# Values estimated by a neural network (not calculations)

At the ML-r2SCAN with HSE06 band edges level, interstitial H in VO2(OH)·H2O (Pc) (remark: further charges may be stable) shows a transition level above valence band (+1/0) of 2.62 eV.

At the ML-r²SCAN level, the (102) surface plane of tetragonal Fe$_5$Ge$_2$P (I4/mcm, #140) shows a work function of 4.53 eV.

At the ML-r2SCAN+rVV10 level, monoclinic HgTeS$_3$ (P2$_1$, #4) (at 300 K) shows an isotopically pure lattice thermal conductivity of 0.65 W/(m K).

At the ML-r²SCAN level, orthorhombic Y$_{16}$Co$_7$NiSb$_8$ (Pmmm, #47) shows a shear modulus of 42.4 GPa.

At the ML-r²SCAN level, a neutral Na vacancy in NaBaF3 (Pm-3m) (Na-rich) shows a formation energy of 7.26 eV.

At the ML-r2SCAN+rVV10 level, the (11-20) surface plane of rhombohedral La$_3$Ir$_2$ (R-3, #148) shows a work function of 2.65 eV.

According to ML-HSE06 + spin-orbit coupling, GaP0.3125Sb0.6875/ZnTe on Ge(110) (remark: this method failed a lab check) has a hole barrier from the first layer into the second of 0.45 eV.

According to ML-HSE, cubic Sc$_7$Al$_7$VO$_{23}$ (F-43m, #216) has a static dielectric constant of 20.0.

At the ML-r2SCAN+rVV10 level, a bilayer of ReTe$_2$ (remark: this method failed a lab check) shows a work of separation of 0.338 J/m².

At the ML-HSE level, orthorhombic YZnInS$_3$ (Cmcm, #63) shows an electronic permittivity of 6.38.

At the ML-DD-r2SCANH with spin-orbit coupling level, monoclinic Al$_4$Ag$_2$Ge$_3$Te$_3$S$_8$ (C2, #5) shows an estimated band gap of 2.11 eV.

According to ML-r2SCAN with HSE06 band edges, $\mathrm{K_{S}}$ in rhombohedral K$_3$CuS$_2$ (R-3c, #167) (remark: further charges may be stable) has a transition level above valence band (+1/0) of 2.34 eV.

According to ML-HSE, orthorhombic Zn$_2$AuInTe$_4$ (Pmn2$_1$, #31) has an estimated band gap of 1.18 eV.

At the ML-HSE level, the (010) surface of Y(MgF4)F (C2/c) (from the bulk band edges) shows an ionization energy of 10.59 eV.

At the ML-r2SCAN+rVV10 level, orthorhombic AlRuSbS$_2$ (Pca2$_1$, #29) shows a hole mass of 1.24 m_e.

According to ML-r2SCAN+rVV10, tetragonal NaAlGeSe$_4$ (I-4, #82) has a shear modulus of 10.2 GPa.

According to ML-r2SCAN+rVV10, triclinic MnTlBrPO$_3$ (P-1, #2) (remark: without LO-TO splitting) has a highest zone-center phonon frequency of 1090 cm-1.

According to ML-r²SCAN, an amorphous SiO$_2$–HfO$_2$ dielectric stack incorporating a layer of Mo–V–O with cation fractions of 50% Mo and 50% V (remark: a learned potential made the glass; this method failed a lab check; the HfO2 is largely crystalline) has a threshold shift of -0.246 V.

According to ML-r2SCAN+rVV10, the (312) surface plane of monoclinic RbNbI$_6$ (C2/c, #15) has a surface energy of 0.20 J/m2.

At the ML-r²SCAN level, trigonal Mg$_2$ZnP$_2$ (P3m1, #156) (remark: without LO-TO splitting) shows a highest zone-center phonon frequency of 359 cm-1.

At the ML-r2SCAN+rVV10 with HSE06 band edges level, a TaC(100) contact to 1L InSe (remark: this method failed a lab check) shows an electron barrier of -0.01 eV.

At the ML-r²SCAN level, cubic titanium pyrophosphate (Pa-3, #205) shows a mean electron effective mass of 2.01 m_e.

According to ML-r²SCAN, the (11-22) surface plane of hexagonal Dy$_4$Tl$_5$ (P6$_3$/mcm, #193) has a surface energy of 0.91 J/m2.

At the ML-r²SCAN level, tetragonal Mn$_2$Co$_4$GeP (P4/mmm, #123) shows a plasma frequency of 4.13 eV.